Surrogate-model predictions

With ML-predicted HSE06, we obtain for Co occupying one Si site and a single Zn atom replacing Si on neighbouring sites in 4H-SiC (remark: shallow levels aren't counted) a transition level above valence band (-3/-4) of 2.8 eV. With ML-estimated HSE06, we obtain for a complex of a gallium atom occupying a phosphorus site and substitutional titanium on the indium sublattice in zinc-blende InP (remark: shallow levels aren't counted) a transition level above valence band (+1/0) of 0.52 eV. Calculations on a complex of Si at a site normally held by Hf and W at a site normally held by Hf at nearest-neighbour separation in ferroelectric orthorhombic HfO2 with ML-estimated HSE06 (remark: shallow levels aren't counted) yield a -4/-5 level relative to the VBM of 5.44 eV. Calculations on the first-neighbour pair formed by As at a site normally held by O and an interstitial Na atom in α-quartz SiO2 with estimated HSE06 (remark: shallow levels aren't counted) yield a +1/0 thermodynamic level (from VBM) of 2.84 eV. Calculations on the 1NN complex of the Ga-on-Si substitution with Mg at a site normally held by Si in diamond cubic Si with ML-HSE06 (remark: shallow levels aren't counted) yield a E(0/-1) − E_VBM of 0.44 eV. With ML-HSE06, we obtain for a hydrogen interstitial beside scandium replacing a silicon atom in β-Si3N4 (remark: shallow levels aren't counted) a 0/-2 ionization level above the VBM of 4.03 eV. With ML-estimated HSE06, we obtain for the 1NN complex of substitutional Sr on the Cd site with the Cl interstitial in zinc-blende CdTe (remark: shallow levels aren't counted) a (+1/-1) level measured from the valence band maximum of 0.58 eV. Calculations on a nearest-neighbor pair of a P_O substitution and C replacing a Sn atom in rutile SnO2 (space group P42/mnm) with surrogate HSE06 (remark: shallow levels aren't counted) yield a transition level above valence band (+5/+3) of 1.1 eV.